{"formula": "TiTaAgRu", "sg": "F-43m", "xc": "ML-DFT-r2SCAN", "imaginary part of the interband dielectric function at 1.25 eV": 35.7}